Values estimated by a neural network for known or invented materials (not calculations):

When Sc2Zn3N4 (P21/m) is calculated with ML-HSE, the predicted band gap Eg is 2.13 eV. When CsLu(SeO3)Br2 (P21/c) is calculated with ML-HSE, the predicted band gap Eg is 5.58 eV.